## orthorhombic ZrTe5(021) on TiO2(112) [I41/amd]
ML-r²SCAN+rVV10 results
remark: this method failed a lab check
work of separation: 0.26 J m⁻²

## K(110) on TiO2(101) (anatase structure)
ML-r²SCAN+rVV10 with HSE06 band edges results
n-SBH: -0.04 eV